formula & space group & system & method & remark & result \\
\hline
ZrTi$_{12}$Os & Cmmm, #65 & - & ML-r2SCAN & - & bulk modulus 118 GPa \\
hexagonal Hf(10-10)/tetragonal Sr$_{4}$P$_{2}$O(001), coincidence cell 3 & - & - & ML-r²SCAN+rVV10 & this method failed a lab check & work of separation 1.53 J/m² \\
La4GaCBi & Cmcm & (131) surface & ML-r2SCAN & - & surface energy 0.75 J/m² \\
non-crystalline S$_{78}$Se$_{12}$Ge$_{10}$ & - & - & ML-r²SCAN+rVV10 & a learned potential made the glass & formation energy -0.01 eV/atom \\
amorphous SiO$_{2}$/HfO$_{2}$ interface modified by an oxide layer of 50 at.% Ca and 50 at.% Ba on a cation basis & - & - & ML-r2SCAN & a learned potential made the glass; this method failed a lab check; the HfO2 is largely crystalline & threshold shift -1.165 V \\
LaHo3Cu6Ag11 & R3m & - & ML-r2SCAN & - & plasma frequency 3.66 eV \\
CaMgInSn & Pmmm, #47 & - & ML-r2SCAN & - & plasma frequency 6.52 eV \\
BaNa$_{2}$CaV$_{2}$O$_{11}$ & P-1, #2 & - & ML-r2SCAN & - & bulk modulus 50.2 GPa \\
ML SnS in contact with As(01-12) & - & - & ML-r²SCAN+rVV10 with HSE06 band edges & this method failed a lab check & electron barrier 1.25 eV \\
CuScS$_{2}$ & P3m1, #156 & zirconium-for-scandium substitution & ML-HSE06 & further charges may be stable & transition level above valence band (+1/0) 1.54 eV \\
BaSe$_{3}$O$_{8}$ & P4$_{2}$/m, #84 & - & ML-r2SCAN & - & shear modulus 18.4 GPa \\
Ca$_{3}$Mg$_{9}$As$_{8}$O$_{32}$ & P2$_{1}$/c, #14 & - & ML-r2SCAN & - & static dielectric constant 9.1 \\
SmGaPb$_{4}$S$_{10}$ & Pmc2$_{1}$, #26 & (010) face & ML-r²SCAN+rVV10 & 4f levels left out & ionization potential 5.42 eV \\
CaTiSc & P6$_{3}$/mmc, #194 & (10-11) face & ML-r2SCAN & - & surface energy 0.87 J/m² \\
Ni$_{2}$PoGe$_{2}$Ir$_{2}$C$_{2}$ & I4/mmm, #139 & - & ML-r²SCAN, quasi-harmonic to first order & - & mean linear thermal expansion at 300 K by r2SCAN 9.1 10⁻⁶/K \\
non-crystalline Se$_{59}$Ge$_{41}$ & - & - & ML-r²SCAN+D3 & a learned potential made the glass & formation energy -0.17 eV/atom \\